{"compound": "Cs3Rb3Ca2Zn4F18", "space_group": "P-3m1", "method": "ML-r²SCAN+U", "electron effective mass in the ab plane [m0]": 0.53}